Machine-learning estimates, not calculations

cubic YZn (100) on an ε-Ni3N (11-21) substrate by ML-estimated r2SCAN+rVV10 => work of separation 3.91 J/m²
orthorhombic Hf3AlN (010) on a fcc Cu (100) substrate by ML-estimated r2SCAN+rVV10 => work of separation 3.98 J/m²
hexagonal Hf (0001) on a hexagonal Cr2AlC (10-10) substrate by ML-estimated r2SCAN+rVV10 => work of separation 3.29 J/m²
body-centered cubic Ta (111) on a fcc Cu (100) substrate by ML-estimated r2SCAN+rVV10 => work of separation 3.62 J/m²
Pnma PtSi(011) on Pnnm CrB4(001) by ML-estimated r2SCAN+rVV10 => work of separation 2.55 J/m²
tetragonal NbP (001) on a tetragonal BaTe2 (112) substrate by ML-estimated r2SCAN+rVV10 (remark: this method failed a lab check: work of separation) => work of separation 2.26 J/m²
tetragonal ZrAl3 (001) on a tetragonal La2O2Te (102) substrate by ML-estimated r2SCAN+rVV10 (remark: this method failed a lab check: work of separation) => work of separation 1 J/m²
hexagonal Hf (0001) on a tetragonal TaRu (101) substrate by ML-estimated r2SCAN+rVV10 => work of separation 4.44 J/m²
D03-ordered Fe3Al (100) on a body-centered cubic Mo (100) substrate by ML-estimated r2SCAN+rVV10 => work of separation 5.06 J/m²
orthorhombic LaBO3 (100) on an α-SeO2 (100) substrate by ML-estimated r2SCAN+rVV10 => work of separation 0.91 J/m²
tetragonal NbAs (001) on a cubic HfC (100) substrate by ML-estimated r2SCAN+rVV10 => work of separation 3.01 J/m²
tetragonal Mo5Ge3 (101) on a hexagonal Tc (0001) substrate by ML-estimated r2SCAN+rVV10 => work of separation 4.46 J/m²
CuAu(101) on HfGeO4(001) (scheelite structure) by ML-estimated r2SCAN+rVV10 (remark: this method failed a lab check: a work of adhesion's change between two substrates) => work of separation 0.75 J/m²
bcc Cr (110) on a hexagonal Mg (10-11) substrate by ML-estimated r2SCAN+rVV10 => work of separation 2.58 J/m²
trigonal AgScSe2 (10-10) on a tetragonal LuPO4 (100) substrate by ML-estimated r2SCAN+rVV10 => work of separation 0.47 J/m²
tetragonal Ni3P (100) on a hexagonal BaAgP (10-10) substrate by ML-estimated r2SCAN+rVV10 (remark: this method failed a lab check: work of separation) => work of separation 2.08 J/m²
body-centered cubic V (110) on a tetragonal WO3 (001) substrate by ML-estimated r2SCAN+rVV10 (remark: this method failed a lab check: work of separation) => work of separation 2.27 J/m²
tetragonal K2MgH4 (001) on an orthorhombic SrHfO3 (001) substrate by ML-estimated r2SCAN+rVV10 => work of separation 0.46 J/m²
tetragonal NbP (001) on a rhombohedral Al2O3 (0001) substrate by ML-estimated r2SCAN+rVV10 (remark: this method failed a lab check: work of separation) => work of separation 1.74 J/m²
orthorhombic Nb2C (100) on a tetragonal PtS (112) substrate by ML-estimated r2SCAN+rVV10 (remark: this method failed a lab check: work of separation) => work of separation 3.51 J/m²
I4/mcm CoSn2(110) on R-3m NiCl2(0001) by ML-estimated r2SCAN+rVV10 (remark: this method failed a lab check: work of separation) => work of separation 0.3 J/m²
cubic TbHg (110) on a rhombohedral SrSn2As2 (0001) substrate by ML-estimated r2SCAN+rVV10 => work of separation 1.15 J/m²
NaCl-type PaAs (100) on a TiO2 (100) [P42/mnm] substrate by ML-estimated r2SCAN+rVV10 (remark: this method failed a lab check: work of separation) => work of separation 1.66 J/m²
tetragonal Nb21S8 (100) on a CaCu5-type ThIr5 (10-10) substrate by ML-estimated r2SCAN+rVV10 => work of separation 4.25 J/m²
Fm-3m Pt(111) on Fd-3m Bi2Ru2O7(100) by ML-estimated r2SCAN+rVV10 => work of separation 1.72 J/m²
cubic YIr2 (111) on an orthorhombic Mo2C (010) substrate by ML-estimated r2SCAN+rVV10 => work of separation 4.13 J/m²
CuAu (101) on a Sc2O3 (110) (bixbyite structure) substrate by ML-estimated r2SCAN+rVV10 (remark: this method failed a lab check: a work of adhesion's change between two substrates) => work of separation 0.97 J/m²
Mg(0001) on MgF2(101) (rutile structure) by ML-estimated r2SCAN+rVV10 (remark: this method failed a lab check: a work of adhesion's change between two substrates) => work of separation 0.49 J/m²
defect chalcopyrite ZnAl2Te4 (100) on a cubic Mg3P2 (100) substrate by ML-estimated r2SCAN+rVV10 => work of separation 1.26 J/m²
tetragonal Ta2B (001) on a tetragonal TiAlN2 (110) [rock salt (100)] substrate by ML-estimated r2SCAN+rVV10 => work of separation 3.59 J/m²
cubic FeNi3 (110) on a cubic Rb2PtCl6 (110) substrate by ML-estimated r2SCAN+rVV10 (remark: this method failed a lab check: work of separation) => work of separation 0.94 J/m²
Fm-3m Ac(100) on P63/mmc VP(10-10) by ML-estimated r2SCAN+rVV10 => work of separation 2.37 J/m²